Estimates for ideal, clean interfaces

compound, method, work of separation per unit area [J m-2]
NbSi₂ (0001) (P6₂22)/Hf₅Ge₃ (0001) (P6₃/mcm), surrogate r²SCAN+rVV10, 3.74
TiSb₂ (101) (I4/mcm)/Pt (110) (Fm3̄m), surrogate r²SCAN+rVV10, 3.74